Machine-learning estimates, not calculations

| formula | case | theory | result |
|---|---|---|---|
| zinc-blende GaP | interstitial Na as a nearest neighbour of the Se-on-P substitution | ML-predicted HSE06 | binding energy of the complex formed via Se_P(+1) + Na_i(+1) → Se_P–Na_i(+2) -0.42 eV |
| Hf0.5Zr0.5O2 in hafnia's polar orthorhombic form, with Hf and Zr in alternate (001) planes | sodium atom occupying a hafnium site beside substitutional beryllium on the hafnium sublattice | ML-predicted HSE06 | binding energy (positive if they attract) (Be_Hf(0) + Na_Hf(0) → Be_Hf–Na_Hf(0)) 1.88 eV |